Neural-network predictions for real and hypothetical materials:

Compound	Method	Remark	Valence-band edge of the film above that of the substrate [eV]
potassium phosphide (0001) [P63/mmc]/BaCu2S2(101) [Pnma] interface	ML-r²SCAN+rVV10 with HSE06 band edges	-	0.40
potassium bromide (110) [Fm-3m]/lithium niobite (0001) [P63/mmc] interface	ML-r²SCAN+rVV10 with HSE06 band edges	-	-3.94
calcium fluoride (111) [Fm-3m]/copper gallium diselenide (101) [I-42d] interface	ML-r²SCAN+rVV10 with HSE06 band edges	-	-4.91
Sr3P2O8(0001) [R-3m]/Rb2P3(111) [Fmmm] interface	ML-r²SCAN+rVV10 with HSE06 band edges	-	-3.14
P-3m1 Ge2As2Te5(0001) on P63/mmc MoSe2(0001)	ML-r²SCAN+rVV10 with HSE06 band edges	-	0.53
Fm-3m Mg2Sn(111) on P-3m1 MgBe2N2(0001)	ML-r²SCAN+rVV10 with HSE06 band edges	-	2.57
KLaTe2(10-14) [R-3m]/bismuth sulfide (100) [Pnma] interface	ML-r²SCAN+rVV10 with HSE06 band edges	-	1.00
germanium(110) [Fd-3m]/titanium dioxide (110) [P42/mnm] interface	ML-r²SCAN+rVV10 with HSE06 band edges	-	2.89
bismuth oxide (010) [P21/c]/magnesium sulfide (100) [Fm-3m] interface	ML-r²SCAN+rVV10 with HSE06 band edges	-	-0.64
R3m BaTiO3(11-20) on F-43m ZnTe(100)	ML-r²SCAN+rVV10 with HSE06 band edges	-	-3.06
R-3m RbHoO2(10-14) on F-43m NbFeSb(110)	ML-r²SCAN+rVV10 with HSE06 band edges	4f levels left out	-3.03
calcium iodide (0001) [P-3m1]/strontium orthostannate (010) [Pbam] interface	ML-r²SCAN+rVV10 with HSE06 band edges	-	-1.00
AlFeN2(110) [Pmc21] [wurtzite (10-10)]/tin disulfide (0001) [P-3m1] interface	ML-r²SCAN+rVV10 with HSE06 band edges	-	0.91
molybdenum trioxide (100) [Pnma]/zirconium diselenide (0001) [P-3m1] interface, coincidence cell 2	ML-r²SCAN+rVV10 with HSE06 band edges	-	-2.82
cadmium sulfide (110) [F-43m]/gallium borate (10-11) [R-3c] interface	ML-r²SCAN+rVV10 with HSE06 band edges	-	2.27
iron diarsenide (101) [Pnnm]/molybdenum ditelluride (0001) [P63/mmc] interface, coincidence cell 2	ML-r²SCAN+rVV10 with HSE06 band edges	-	0.15
potassium magnesium hydride (110) [Pm-3m]/tin diselenide (0001) [P-3m1] interface	ML-r²SCAN+rVV10 with HSE06 band edges	-	-0.15
potassium hexachloroplatinate (111) [Fm-3m]/silica(10-10) [P3221] interface	ML-r²SCAN+rVV10 with HSE06 band edges	-	1.46
RbDyO2(0001) [R-3m]/gallium germanium telluride (0001) [R-3m] interface	ML-r²SCAN+rVV10 with HSE06 band edges	4f levels left out	-0.11
lithium phosphide (0001) [P63/mmc]/lutetium nitride (100) [Fm-3m] interface	ML-r²SCAN+rVV10 with HSE06 band edges	-	0.14
Fm-3m KH(100) on I-4 ZnIn2Se4(100)	ML-r²SCAN+rVV10 with HSE06 band edges	-	1.53
magnesium oxide (100) [Fm-3m]/strontium hydride (001) [Pnma] interface, coincidence cell 2	ML-r²SCAN+rVV10 with HSE06 band edges	-	-0.88
lanthanum oxide (0001) [P-3m1]/barium stannate (100) [Pm-3m] interface	ML-r²SCAN+rVV10 with HSE06 band edges	-	0.59
yttrium oxide (110) [Ia-3]/alumina(01-12) [R-3c] interface	ML-r²SCAN+rVV10 with HSE06 band edges	-	0.32